Estimated by a model fitted to DFT

Formula	Case	Method	Remark	Thermodynamic -1/-2 level above the valence band [eV]
monoclinic HfO2	oxygen vacancy beside substitutional beryllium on the hafnium sublattice	ML-HSE06	shallow levels aren't counted	5.04